Estimates only: a machine-learned model predicted what each named method would give, and no value below is a calculation or measurement. Some random noise has been added.

Property: incremental interstitial binding energy; system: the complex formed when an interstitial Hf atom joins the Sb3V cluster in Ge (remark: all defects neutral); ML-estimated hybrid DFT (HSE06) value: 2.2 eV.
The complex binding energy (isolated defects minus complex) for neutral defects for the chromium-zirconium pair (Cr<sub>N</sub>–Zr<sub>Si</sub>) in Si<sub>2</sub>N<sub>2</sub>O (Cmc2<sub>1</sub>, orthorhombic), according to ML-estimated hybrid DFT (HSE06), is 0.87 eV.
Next is the Sb(0001)/TaN-ended ε-TaN-type TaN(11-21) boundary decorated with F at a dose of 5.7e14 cm^-2 (remark: not checked against measurements), where ML-estimated DFT (r2SCAN) puts the relaxed work of adhesion at 0.18 J m⁻².
ML-estimated DFT (r2SCAN) puts the relaxed separation work for the CuAu(101)/C49-type TiSi<sub>2</sub>(010) interface with 9.6 atoms of B per square nanometre (remark: not checked against measurements) at 1.82 J m⁻².
With the ML-estimated hybrid DFT (HSE06) functional, the binding energy of the complex for neutral defects (positive means attraction) for an O_Ge-Li_i pair in zinc blende Si0.5Ge0.5 (alloy in an ordered configuration) works out to 0.9 eV.
[ML-estimated hybrid DFT (HSE06)] The binding energy Eb (isolated defects minus complex) for neutral pair from neutral constituents for the bismuth-lithium pair (Bi_Si–Li_i) in zinc-blende SiGe (F-43m, No. 216, chemically ordered alloy) is -0.05 eV.
Q: What is the ML-estimated hybrid DFT (HSE06) E$_{b}$ for neutral pair from neutral constituents (positive if bound) for substitutional nitrogen adjacent to substitutional hafnium in germanium? A: 2.93 eV.
The predicted dopant segregation energy (best interface site relative to the semiconductor interior, negative if the interface is preferred) for the amorphous In<sub>0.9</sub>P<sub>0.1</sub>O<sub>1.6</sub>/Si(100) interface with the Li_i defect (remark: an idealized interface; a learned potential made the glass), using ML-estimated DFT (r2SCAN), is -2.7 eV.
